Machine-learning estimates, not calculations

formula, functional, remark, work of separation [J/m²]
I4/mmm Ba2ZnN2(110) on Fm-3m CaF2(111), ML-estimated r2SCAN+rVV10, -, 0.53
interface between Ta(110) and MoSi2(101), ML-estimated r2SCAN+rVV10, "this method has passed no lab check, and failed one on pairs that react", 4.37
P6/mmm LaGa2(10-11) on P-6m2 WN(10-10), ML-estimated r2SCAN+rVV10, -, 1.85
film of spinel Co3O4(100) on perovskite CaSnO3(100), ML-estimated r2SCAN+rVV10, -, 2.08
P63/mmc Be(0001) on Pbam Ru5Si3(010), ML-estimated r2SCAN+rVV10, -, 3.82
interface between Na(110) and HfSiO4(100), ML-estimated r2SCAN+rVV10, this method failed a lab check: a work of adhesion's change between two substrates, 0.68
Pm-3m LaCd(111) on Fd-3m ZrW2(111), ML-estimated r2SCAN+rVV10, -, 3.74
Pm-3m HoTl(100) on Cmcm Sr3Sn2O7(100), ML-estimated r2SCAN+rVV10, this method failed a lab check: work of separation, 1.7